Machine-learning estimates, not calculations

formula, system, method, remark, E(1-/2-) - E_VBM [eV]
monoclinic HfO2, defect pair of a Cd-on-Hf substitution and a Mo-on-Hf substitution (Cd_Hf–Mo_Hf), ML-estimated hybrid DFT (HSE06), shallow levels aren't counted, 3.75